Surrogate-model predictions

| Crystal | Functional | Remark | W_sep [J m-2] |
|---|---|---|---|
| L12 VRh3(100)/TaN(10-10) (P-6m2) stack | surrogate r²SCAN+rVV10 | - | 3.36 |
| tetragonal V3B2(100)/3C-Ag(111) stack | surrogate r²SCAN+rVV10 | - | 2.81 |
| antifluorite Ir2P(100)/γ-Ni(100) stack | surrogate r²SCAN+rVV10 | - | 5.16 |
| Cmcm TaB(001) on Cmce Ga(111) | surrogate r²SCAN+rVV10 | - | 3.2 |
| P-3m1 Ni2In3(0001) on Fm-3m HfN(100) | surrogate r²SCAN+rVV10 | - | 1.72 |
| orthorhombic Fe3C(010)/cubic Ge(110) stack | surrogate r²SCAN+rVV10 | this method failed a lab check: work of separation | 3.03 |
| P4/mmm PdHg(111) on P4/mmm FePt(101) | surrogate r²SCAN+rVV10 | - | 2.61 |
| defect chalcopyrite ZnAl2Se4(100)/tetragonal BaTe2(101) stack | surrogate r²SCAN+rVV10 | - | 0.4 |
| cubic Li2S(110)/trigonal Si3N4(10-10) stack | surrogate r²SCAN+rVV10 | - | 1.85 |
| I-4 Cu2ZnSnS4(001) on Cmcm La3TaO7(100) | surrogate r²SCAN+rVV10 | - | 1.81 |
| I4/m Ti4O5(001) on Pnma YF3(010) | surrogate r²SCAN+rVV10 | this method failed a lab check: work of separation | 0.91 |
| γ-Ni(111)/monoclinic Ni3Sn4(20-1) stack | surrogate r²SCAN+rVV10 | - | 3.11 |
| rhombohedral Y2C(0001)/CuAu-I-type MnPt(101) stack | surrogate r²SCAN+rVV10 | - | 3.01 |
| P-3m1 AgScSe2(0001) on Fm-3m Li2Te(111) | surrogate r²SCAN+rVV10 | - | 0.88 |
| cubic LaPt2(111)/cubic BaMoO3(100) stack | surrogate r²SCAN+rVV10 | - | 2.97 |
| tetragonal Hf2Si(101)/orthorhombic SrH2(011) stack | surrogate r²SCAN+rVV10 | this method failed a lab check: work of separation | 1.69 |
| rhombohedral PdCoO2(01-12)/tetragonal Ni2B(101) stack | surrogate r²SCAN+rVV10 | - | 2.61 |
| orthorhombic CuSe2(101)/cubic NbC(100) stack | surrogate r²SCAN+rVV10 | - | 1.08 |
| fcc Cu(100)/monoclinic Cu6Sn5(001) stack | surrogate r²SCAN+rVV10 | - | 2.58 |
| hexagonal Pt2Si3(10-10)/cubic HfC(100) stack | surrogate r²SCAN+rVV10 | - | 2.3 |
| anti-ThCr2Si2-type La2BiO2(101)/tetragonal SnO2(100) stack | surrogate r²SCAN+rVV10 | this method failed a lab check: work of separation | 1.51 |
| bct In(110)/tetragonal BaZrN2(001) stack | surrogate r²SCAN+rVV10 | this method failed a lab check: work of separation | 0.8 |
| I41/a SrMoO4(001) on I-4 ZnGa2Se4(100) | surrogate r²SCAN+rVV10 | - | 0.27 |
| orthorhombic ZrSi(010)/tetragonal MoSi2(110) stack | surrogate r²SCAN+rVV10 | - | 3.31 |